Estimates, from a fitted model

For each compound: ML-estimated linear thermal expansion coefficient [10⁻⁶/K]; ML-estimated heat conductivity [W m⁻¹ K⁻¹]
AlVPd2, 14.7 10.3
Fe2N0.7138O0.0072C0.159, 17.1 4.89
Y2.9Ca0.1GaO6, 10.1 3.95
W0.38Cu0.62, 9.4 40.5
Ir0.15Pt0.85, 8.6 41.6
TiC0.88N0.12, 8.4 36.7
lithium hydrogen sulfate, 28.6 1.52
Pt0.96Rh0.04, 8.9 55